These calculated values have been blurred a little, so none is exact.

The short answer is that the approximate r2SCAN GB segregation free energy for technetium in silver at 550 K is 0.06 eV.
The approximate r2SCAN value of the GB segregation free energy for silicon in copper at 800 K is -0.61 eV.
Our approximate r2SCAN estimate of the GB segregation free energy for vanadium in nickel at 850 K is -0.21 eV.
The approximate r2SCAN number for the GB segregation free energy of sodium in gold at 400 K is -0.49 eV.
The GB segregation free energy obtained with approximate r2SCAN for H in Ru at 850 K is about -0.5 eV.
When rhenium in tungsten at 400 K is treated with approximate r2SCAN, the GB segregation free energy is about -0.9 eV.
Within the approximate r2SCAN approximation, the GB segregation free energy for yttrium in rhodium at 850 K takes the value -1.2 eV.
For the GB segregation free energy for sulfur in aluminum at 600 K, the approximate r2SCAN value is -1.2 eV.
As for lithium in silver at 500 K, the GB segregation free energy with approximate r2SCAN comes out at -0.1 eV.
For the GB segregation free energy for Y in Ta at 400 K, the approximate r2SCAN value is -1.40 eV.
The GB segregation free energy for In in Ti at 750 K, according to approximate r2SCAN, is about -0.03 eV.
Approximate r2SCAN | silver in cobalt at 900 K | GB segregation free energy | -0.7 eV
Note on Tl in hcp Co at 400 K: GB segregation free energy with approximate r2SCAN is -0.54 eV.
The GB segregation free energy obtained with approximate r2SCAN for Ba in hcp Co at 600 K is about -1.06 eV.
Based on approximate r2SCAN, the GB segregation free energy for P in Al at 800 K is estimated at -0.43 eV.
Within the approximate r2SCAN approximation, the GB segregation free energy for zinc in tantalum at 800 K takes the value -0.82 eV.
